Approximate values: calculated results with some random noise added.

[approximate HSE06] The pairing energy (> 0 is attractive) for neutral pair from neutral constituents for N on O's site next to Y on Hf's site in HfO2 (Pca21) is 1.51 eV.
Using approximate HSE06, we find that the pairing energy (> 0 is attractive) for neutral pair from neutral constituents for a nearest-neighbor Ga_Sb–Ga_Sb pair in zinc-blende gallium antimonide (remark: Ga_Sb(0) may not be converged) is -0.32 eV.
Applied to a nearest-neighbor Mg_In–F_i pair in bixbyite indium sesquioxide (Ia-3) (remark: Mg_In–F_i(0) can rearrange into a lower defect; Mg_In–F_i can rearrange into a lower defect; F_i can rearrange into a lower defect), approximate HSE06 gives the pairing energy (> 0 is attractive) for neutral pair from neutral constituents as about -0.33 eV.
The approximate HSE06 data give the pairing energy (> 0 is attractive) for neutral pair from neutral constituents for a nearest-neighbor V_Zn–V_Zn pair in zinc-blende ZnS (F-43m) (remark: v_Zn–v_Zn(0) can rearrange into a lower defect; v_Zn–v_Zn can rearrange into a lower defect) as about 1.27 eV.
The predicted pairing energy (> 0 is attractive) for neutral pair from neutral constituents for a nearest-neighbor Ge_Ga–Ge_Ga pair in wurtzite gallium(III) nitride (P63mc), using approximate HSE06, is -0.75 eV.
Using approximate HSE06, we find that the pairing energy (> 0 is attractive) for neutral pair from neutral constituents for a nearest-neighbor Al_Zr–Cl_O pair in monoclinic zirconium oxide (P21/c) is 5.5 eV.
If approximate HSE06 is used for a nearest-neighbor C_Al–Ga_Al pair in α-aluminium oxide, the resulting pairing energy (> 0 is attractive) for neutral pair from neutral constituents is about 0.13 eV.
For a system consisting of a nearest-neighbor Ga_Al–Mg_Al pair in θ-aluminium oxide, the approximate HSE06 pairing energy (> 0 is attractive) for neutral pair from neutral constituents is 0.06 eV.
The pairing energy (> 0 is attractive) for neutral pair from neutral constituents for a nearest-neighbor Mg_C–O_C pair in C (carbon) (Fd-3m), according to approximate HSE06, is 5.68 eV.
Next is a nearest-neighbor In_Zn–In_Zn pair in wurtzite zinc(II) oxide (P63mc), where approximate HSE06 puts the pairing energy (> 0 is attractive) for neutral pair from neutral constituents at about -0.2 eV.
